KAgS (Pnma), S-site F (F<sub>S</sub>) / ML-r2SCAN+rVV10 with HSE06 band edges (remark: further charges may be stable) / transition level ε(0/−1) measured from the VBM 1.77 eV